Surrogate-model predictions

Calculations on a cubic MgAu(110)/tetragonal ZnGeAs2(110) junction with ML-r2SCAN+rVV10 (remark: this method failed a lab check: work of separation) yield a work of separation of 1.32 J/m².